Estimated by a model fitted to DFT

GaSb, Fe–Cl complex (Fe_i–Cl_i) | ML-predicted HSE06 (remark: shallow levels aren't counted) | transition level above valence band (0/-1): 0.5 eV
3C-SiC (F-43m), interstitial Fe next to interstitial O | surrogate HSE06 (remark: shallow levels aren't counted) | transition level above valence band (+1/0): 2.01 eV
diamond cubic Si (Fd-3m), interstitial Cl next to interstitial Ni | ML-predicted HSE06 (remark: shallow levels aren't counted) | transition level above valence band (+1/0): 1.02 eV
HfZrO4 (Pc), Sc on Hf's site next to Te on O's site, an ordered alloy | estimated HSE06 (remark: shallow levels aren't counted) | transition level above valence band (+7/+5): 0.74 eV
ceria (CeO2), Sc–P complex (Sc_Ce–P_Ce) | surrogate HSE06 (remark: shallow levels aren't counted) | transition level above valence band (0/-2): 3.13 eV
GaN, Li–Ba complex (Li_i–Ba_Ga) | surrogate HSE06 (remark: shallow levels aren't counted) | transition level above valence band (+1/0): 0.67 eV
hafnon (HfSiO4), Zr–Ga complex (Zr_Hf–Ga_Hf) | ML-estimated HSE06 (remark: shallow levels aren't counted) | transition level above valence band (-1/-2): 6.42 eV
rutile GeO2 (#136), Li–Mg complex (Li_i–Mg_Ge) | ML-estimated HSE06 (remark: shallow levels aren't counted) | transition level above valence band (+1/0): 0.51 eV
corundum (Al2O3), Be–Na complex (Be_i–Na_Al) | estimated HSE06 (remark: shallow levels aren't counted) | transition level above valence band (+2/+1): 0.34 eV
ZrSiO4 (I41/amd), Ba on Zr's site next to Ti on Si's site | estimated HSE06 (remark: shallow levels aren't counted) | transition level above valence band (-2/-3): 5.75 eV
diamond-cubic Ge (Fd-3m), B on Ge's site next to Br on Ge's site | ML-estimated HSE06 (remark: shallow levels aren't counted) | transition level above valence band (+2/+1): 0.33 eV
monoclinic HfO2, vacancy–Se complex (V_O–Se_O) | surrogate HSE06 (remark: shallow levels aren't counted) | transition level above valence band (-1/-2): 5.4 eV
GaAs, W–In complex (W_Ga–In_Ga) | ML-estimated HSE06 (remark: shallow levels aren't counted) | transition level above valence band (+1/0): 1.01 eV
MgO (Fm-3m), interstitial Cr next to interstitial N | estimated HSE06 (remark: shallow levels aren't counted) | transition level above valence band (0/-1): 5.64 eV
InP, vacancy–Y complex (V_In–Y_In) | ML-HSE06 (remark: shallow levels aren't counted) | transition level above valence band (0/-1): 0.61 eV
cubic Y2O3, Nb–N complex (Nb_Y–N_O) | ML-HSE06 (remark: shallow levels aren't counted) | transition level above valence band (+2/+1): 1.4 eV
bixbyite In2O3 (#206), Li–As complex (Li_In–As_In) | surrogate HSE06 (remark: shallow levels aren't counted) | transition level above valence band (+2/+1): 0.53 eV
AlN, vacancy–Mn complex (V_Al–Mn_Al) | ML-estimated HSE06 (remark: shallow levels aren't counted) | transition level above valence band (0/-1): 1.92 eV
rhombohedral LaAlO3 (#167), Sn–Ca complex (Sn_La–Ca_La) | ML-estimated HSE06 (remark: shallow levels aren't counted) | transition level above valence band (+2/+1): 0.11 eV
wurtzite ZnO (P63mc), Si on O's site next to interstitial C | surrogate HSE06 (remark: shallow levels aren't counted) | transition level above valence band (+1/0): 1.97 eV
beta-Si3N4 (#176), Fe–vacancy complex (Fe_i–V_N) | estimated HSE06 (remark: shallow levels aren't counted) | transition level above valence band (+2/+1): 1.11 eV
cubic Sc2O3 (Ia-3), Na on Sc's site next to Re on Sc's site | ML-estimated HSE06 (remark: shallow levels aren't counted) | transition level above valence band (+2/+1): 0.32 eV
monoclinic Ga2O3, Mn–P complex (Mn_i–P_O) | ML-predicted HSE06 (remark: shallow levels aren't counted) | transition level above valence band (+5/+4): 1.24 eV
2H-WSe2 (#194), Be–Ag complex (Be_W–Ag_W) | estimated HSE06 (remark: shallow levels aren't counted) | transition level above valence band (0/-1): 0.36 eV
GaP, Se–Li complex (Se_P–Li_Ga) | ML-HSE06 (remark: shallow levels aren't counted) | transition level above valence band (0/-1): 0.22 eV
monoclinic ZrO2 (#14), F–Zn complex (F_i–Zn_Zr) | estimated HSE06 (remark: shallow levels aren't counted) | transition level above valence band (-1/-3): 2.01 eV
anatase TiO2 (I41/amd), La on Ti's site next to interstitial H | ML-predicted HSE06 (remark: shallow levels aren't counted) | transition level above valence band (+2/+1): 0.84 eV
CuAu-type In0.5Ga0.5As, Co–Mo complex (Co_i–Mo_Ga), ordered arrangement of the alloy atoms | ML-estimated HSE06 (remark: shallow levels aren't counted) | transition level above valence band (+2/+1): 0.15 eV
α-quartz SiO2 (P3221), Ga on Si's site next to Sn on Si's site | ML-HSE06 (remark: shallow levels aren't counted) | transition level above valence band (+1/0): 0.16 eV
InGaZnO4 (#10), Ge–Ga complex (Ge_In–Ga_O), ordered arrangement of the alloy atoms | ML-estimated HSE06 (remark: shallow levels aren't counted) | transition level above valence band (+1/0): 2.12 eV